Machine-learning estimates, not calculations

Task: estimate the ML-predicted HSE06 result for As on the Si sublattice directly beside the H_i defect in 3C-SiC.
Answer: reaction energy gain for As_Si(+1) + H_i(-1) → As_Si–H_i(0) 0.42 eV

Task: estimate the ML-estimated HSE06 result for Be on Hf's site next to Ca on Hf's site in monoclinic HfO2.
Answer: E_B (neutral) 1.64 eV

Task: estimate the ML-HSE06 result for As on O's site next to interstitial H in β-Ga2O3.
Answer: fixed-charge binding energy for As_O(-1) + H_i(+1) → As_O–H_i(0) 0.85 eV

Q: What does ML-HSE06 give for carbon on the gallium site next to a F_N substitution in wurtzite GaN?
A: The binding energy for E_F pinned at the conduction band's bottom is 2.12 eV.

Task: estimate the ML-HSE06 result for the nearest-neighbour configuration of a vacancy on the Si sublattice and the Fe-on-Si substitution in β-Si3N4 in P63/m.
Answer: binding energy (attraction positive) for Fe_Si(-1) + v_Si(-4) → Fe_Si–v_Si(-5) -1.27 eV

Task: estimate the surrogate HSE06 result for C in place of one O atom paired with Lu replacing a Zr atom in Hf0.5Zr0.5O2 in hafnia's polar orthorhombic form, with Hf and Zr in alternate (001) planes.
Answer: binding energy (positive if they attract) (C_O(+4) + Lu_Zr(-1) → C_O–Lu_Zr(+3)) 0.78 eV

Q: What does ML-estimated HSE06 give for substitutional Sb on the In site and Ca at a site normally held by In side by side in bixbyite In2O3?
A: The fixed-charge binding energy for Ca_In(-1) + Sb_In(+2) → Ca_In–Sb_In(+1) is 0.93 eV.

Q: What does ML-HSE06 give for Si on the Al sublattice and the Na-on-Al substitution side by side in wurtzite AlN?
A: The charge-conserving binding energy for Na_Al(0) + Si_Al(+1) → Na_Al–Si_Al(+1) is 0.47 eV.

Task: estimate the surrogate HSE06 result for B on C's site next to Pt on C's site in C in Fd-3m.
Answer: charge-neutral pair binding energy 3.12 eV

Task: estimate the ML-predicted HSE06 result for B on Si's site next to Li on Si's site in α-quartz SiO2 in P3221.
Answer: binding energy (positive if they attract) (between neutral defects) 2.37 eV

Task: estimate the ML-estimated HSE06 result for Br on O's site next to Si on La's site in A-La2O3.
Answer: pair binding energy for a Fermi level at mid-gap 0.83 eV

Q: What does ML-HSE06 give for one Ca atom in place of a host Zn atom in the first coordination shell of one Li atom in an interstitial position in wurtzite ZnO in P63mc?
A: The complex binding energy with E_F at the conduction band's bottom is 0.06 eV.